Surrogate-model predictions

| Compound | Method | Remark | W_sep [J/m^2] |
|---|---|---|---|
| orthorhombic TiSi (210)/trigonal Er2O2Se (0001) | surrogate r2SCAN+rVV10 | this method failed a lab check: work of separation | 1.2 |
| orthorhombic Cu3Sn (001)/orthorhombic Ag2BaSnSe4 (010) | surrogate r2SCAN+rVV10 | this method failed a lab check: work of separation | 0.9 |
| Pnma SrZrO3(010) on Fm-3m Rb2O(111) | surrogate r2SCAN+rVV10 | - | 1.3 |
| fcc Rh (100)/L12 ThRh3 (100) | surrogate r2SCAN+rVV10 | - | 4.7 |
| rhombohedral Ti2O3 (0001)/C15 YRh2 (111) | surrogate r2SCAN+rVV10 | - | 2.7 |
| rhombohedral PtTe (0001)/tetragonal Nb5Ge3 (110) | surrogate r2SCAN+rVV10 | - | 2 |
| η′-Cu6Sn5 (100)/rhombohedral RbLuO2 (10-14) | surrogate r2SCAN+rVV10 | this method failed a lab check: work of separation | 0.8 |
| trigonal AgScSe2 (10-10)/triclinic HfZrO4 (101) [baddeleyite (-101)] | surrogate r2SCAN+rVV10 | - | 1.4 |
| CsCl-type LiTl (100)/cubic YPt3 (100) | surrogate r2SCAN+rVV10 | - | 3.2 |
| Fm-3m GdSb(100) on P63/mmc CuS(0001) | surrogate r2SCAN+rVV10 | - | 1.7 |
| cubic Ba3SnO (111)/NaTl-type LiGa (111) | surrogate r2SCAN+rVV10 | - | 1.1 |
| WC-type MoP (10-11)/tetragonal Y2BiO2 (101) | surrogate r2SCAN+rVV10 | - | 1.7 |
| Nb (110) on Sr-terminated orthorhombic perovskite-structured SrZrO3 (101) | surrogate r2SCAN+rVV10 | this method failed a lab check: a work of adhesion's change between two substrates | 1.2 |
| F-43m ZnTe(100) on Fm-3m BaO(100) | surrogate r2SCAN+rVV10 | - | 0.7 |
| cubic YPd3 (111)/orthorhombic TiGe2 (010) | surrogate r2SCAN+rVV10 | - | 2.7 |
| α-Ti3SiC2 (0001)/orthorhombic Ag3Sn (100) | surrogate r2SCAN+rVV10 | - | 3.6 |
| cubic LaZn (110)/tetragonal SrGa4 (112) | surrogate r2SCAN+rVV10 | - | 1.7 |
| tetragonal Pd4S (001)/orthorhombic NiGe (011) | surrogate r2SCAN+rVV10 | - | 3.5 |
| Fm-3m LaTe(100) on P212121 Ag2SiO3(001) | surrogate r2SCAN+rVV10 | this method failed a lab check: work of separation | 2 |
| rhombohedral Bi (01-12)/cubic RbBr (110) | surrogate r2SCAN+rVV10 | this method failed a lab check: work of separation | 0.2 |
| cubic GaAs (111)A/rhombohedral KErTe2 (0001) | surrogate r2SCAN+rVV10 | - | 0.3 |
| rock-salt TbTe (100)/tetragonal InGaAs2 (100) [zincblende (110)] | surrogate r2SCAN+rVV10 | this method failed a lab check: work of separation | 0.9 |
| bcc V (100)/rock-salt NiO (100) | surrogate r2SCAN+rVV10 | this method failed a lab check: work of separation | 2.9 |
| orthorhombic Cr3C2 (100)/cubic PbTiO3 (110) | surrogate r2SCAN+rVV10 | this method failed a lab check: work of separation | 2.7 |